All values below are estimates from a machine-learned model of what the named method would give, not calculations or measurements. Some random noise has been added.

Here the neutral-interstitial binding energy for the vacancy-centred Ga2V cluster in α-Ge with a single Al interstitial attached is given by ML-estimated HSE06 hybrid DFT as 4.8 eV.
We consider the F_i–Ba_Ge pair in zinc-blende Si0.5Ge0.5 (F-43m, No. 216, modeled as an ordered alloy), for which the ML-estimated HSE06 hybrid DFT binding energy of the complex (positive = bound) for neutral defects is 1.93 eV.
Property: relaxed work of separation (cost per unit area of detaching the film, with the impurity on the more favourable face); system: the Ti(0001)-on-rhombohedral trifluoride-type AlF3(10-10) interface carrying 1.0e15 S atoms per square centimetre (remark: not checked against measurements); ML-estimated r2SCAN meta-GGA value: 0.24 J m-2.
At the ML-estimated r2SCAN meta-GGA level, the relaxed separation work for a layer of TiAl(101) on a substrate of Ti-terminated Mn5Si3-type Ti5Si3(10-11) with S at 0.44 monolayer coverage sandwiched between them (remark: not checked against measurements) is 1.6 J m-2.
In ML-estimated HSE06 hybrid DFT, the binding energy (positive = bound) for neutral pair from neutral constituents associated with Au on Ti's site next to Re on Sr's site in tetragonal SrTiO3 (I4/mcm) is 3.3 eV.
The ML-estimated HSE06 hybrid DFT prediction for the pairing energy (isolated defects minus complex) for neutral pair from neutral constituents of the H-Cr pair (H_{Ge}–Cr_{Ge}) in diamond-cubic germanium (Fd-3m) is 1.8 eV.
The binding energy (positive if they attract) (between neutral defects) for a pair made of Au incorporated on the Si sublattice and Ag incorporated on the Ge sublattice in zinc-blende SiGe (F-43m, atomically ordered alloy), according to ML-estimated HSE06 hybrid DFT, is 1.1 eV.
The short answer is that the ML-estimated HSE06 hybrid DFT binding energy of the added interstitial for the defect in Ge made by adding interstitial C to the vacancy-dopant cluster Bi2V (remark: all defects neutral) is 2.52 eV.
In the case of a pair made of a cerium vacancy defect and a vanadium-for-cerium substitution in ceria (CeO2), the association energy (positive if bound) for neutral defects from ML-estimated HSE06 hybrid DFT is 3.1 eV.
The ML-estimated HSE06 hybrid DFT result for the pair binding energy for neutral defects (positive means attraction) of the Va_{S}-P_{S} complex in 2H-tungsten disulfide is 0.6 eV.
Modelling a vacancy of Cd next to interstitial Na in zinc-blende CdTe (F-43m) with ML-estimated HSE06 hybrid DFT, one finds that the association energy for neutral defects (> 0 is attractive) is 2.33 eV.
Within ML-estimated HSE06 hybrid DFT, the binding energy (positive if they attract) (between neutral defects) for a Li–Pt defect pair (Li_Ge–Pt_Ge) in zinc-blende Si0.5Ge0.5 (an ordered alloy) comes to about 0.52 eV.
